Estimated by a model fitted to DFT

LaSn<sub>3</sub>(110)/Nb<sub>3</sub>Si(100) interface; ML-estimated r²SCAN+rVV10; interfacial work of separation 2.7 J m-2
NiSi<sub>2</sub>(111)/BAs(110) interface; ML-estimated r²SCAN+rVV10 (remark: this method failed a lab check: work of separation); interfacial work of separation 1.7 J m-2
TiH<sub>2</sub>(101)/Mg(0001) interface; ML-estimated r²SCAN+rVV10; interfacial work of separation 1.8 J m-2
YSb(100)/NdMg<sub>2</sub>(111) interface; ML-estimated r²SCAN+rVV10; interfacial work of separation 1.4 J m-2
Rb<sub>2</sub>PtS<sub>2</sub>(001)/YNbO<sub>4</sub>(010) interface; ML-estimated r²SCAN+rVV10; interfacial work of separation 0.4 J m-2
Mg(0001)/ScPd<sub>3</sub>(110) interface; ML-estimated r²SCAN+rVV10; interfacial work of separation 3.2 J m-2
FeNi(001)/Fe<sub>3</sub>Al<sub>2</sub>Si<sub>4</sub>(010) interface; ML-estimated r²SCAN+rVV10; interfacial work of separation 3.6 J m-2
BiTi<sub>8</sub>O<sub>7</sub>(010)/AgLaOS(001) interface; ML-estimated r²SCAN+rVV10 (remark: this method failed a lab check: work of separation); interfacial work of separation 1.2 J m-2
Ba<sub>4</sub>Sb<sub>2</sub>O(001)/Gd<sub>3</sub>BiO<sub>3</sub>(100) interface; ML-estimated r²SCAN+rVV10; interfacial work of separation 0.8 J m-2
MnAs(10-10)/Ti<sub>2</sub>N(110) interface; ML-estimated r²SCAN+rVV10; interfacial work of separation 3.2 J m-2
C2/m Gd3BiO3(20-1) on P-3m1 Nd2O3(0001); ML-estimated r²SCAN+rVV10; interfacial work of separation 1.3 J m-2
CaF<sub>2</sub>(110)/KMgF<sub>3</sub>(110) interface; ML-estimated r²SCAN+rVV10; interfacial work of separation 0.8 J m-2